Properties predicted by machine learning (not calculations)

formula  method  remark  formation energy [eV/atom]
amorphous Si57Al36Ni7 oxide  ML-r²SCAN+rVV10  a learned potential made the glass  -2.97
amorphous Ge41Te22S37  ML-r²SCAN+rVV10  a learned potential made the glass  -0.11
amorphous Ga-In-Zn-O (cation ratio Ga:In:Zn = 51:34:15)  ML-r²SCAN+rVV10  a learned potential made the glass  -1.87
amorphous Si48Ti31Zr21 oxide  ML-r²SCAN+rVV10  a learned potential made the glass  -3.18
Fe–Ga–B glass (47 at.% Fe, 24 at.% Ga and 29 at.% B)  ML-r²SCAN  a learned potential made the glass  0.03
amorphous Ga-In-Zn-O (cation ratio Ga:In:Zn = 62:27:11)  ML-r²SCAN+rVV10  a learned potential made the glass  -1.90
amorphous HfAlTaOx (Hf:Al:Ta = 73:21:6)  ML-r²SCAN+rVV10  a learned potential made the glass  -3.59
amorphous Hf60Al25Si15 oxynitride with 28% N  ML-r²SCAN+rVV10  a learned potential made the glass  -2.89
amorphous Ga–Ge–S (29 at.% Ga, 10 at.% Ge and 61 at.% S)  ML-r²SCAN+rVV10  a learned potential made the glass  -0.56
amorphous K82B12Si6 oxide  ML-r²SCAN+rVV10  a learned potential made the glass  -1.95
amorphous SiKZrOx (Si:K:Zr = 67:22:11)  ML-r²SCAN+rVV10  a learned potential made the glass  -2.97
amorphous Si57H34C9 at 1.996 g/cm³  ML-r²SCAN+rVV10  a learned potential made the glass  0.16